# A fitted model's guesses

Zr3Ti2Nb9Zn24Ni2 (P4/mmm, No. 123) / ML-DFT (r2SCAN) / predicted E_gap 0.00 eV
MnCoSi (Pnma, No. 62) / ML-DFT-PBEsol / ρ(300 K) 41.1 micro-ohm cm
BaTe2O6 (Cmcm, No. 63) / ML-HSE06 with spin-orbit coupling where it matters, over all directions / CBM effective mass 0.90 mₑ
lithium aluminum oxide (LiAlO2) (Pbca, No. 61) / ML-hybrid DFT (HSE06) / heat of formation -2.82 eV atom⁻¹
Ag2Hg5S6 (P-4m2, No. 115) / ML-hybrid DFT (HSE06) / predicted E_gap 0.25 eV
FeRhB(0 1 0) (Cmcm, No. 63) / ML-DFT (r2SCAN) / adsorption energy E_ads of F at the r2SCAN level -0.60 eV
LiZnGaSi3S3 (Pmc21, No. 26) / ML-r²SCAN+rVV10 / rigidity modulus 37.1 GPa
C12OBr10(0 1 0) (P-1, No. 2) / ML-DFT (r2SCAN) / IP 5.99 eV
V5Fe3Si15Pd18W11 (Cmmm), (010) surface / ML-RPBE / ΔE_H (RPBE) -0.15 eV
Bi2AgGaSe5 (Cmc21, No. 36), T = 300 K / ML-r²SCAN+rVV10 / k_L (no isotope scattering) 0.56 W/mK
Pd(111) on ScN(001) (rock salt structure) / ML-r²SCAN+rVV10 with HSE06 band edges / E_c − E_F at the interface 0.20 eV
Gd7YMo12O48 (R3, No. 146) / ML-hybrid DFT (HSE06) / high-frequency relative permittivity 2.88